Q: What does ML-r²SCAN give for AgMo₂BiO₈ in P1, no. 1?
A: The valence-band density-of-states effective mass is 7.8 m₀.